ML estimates for real and hypothetical materials (not first-principles results).

palladium containing dissolved cobalt at 600 kelvin by ML-r²SCAN -> grain boundary segregation free energy -0.17 eV
Sr in Cu at 850 K by ML-r²SCAN -> grain boundary segregation free energy -1.93 eV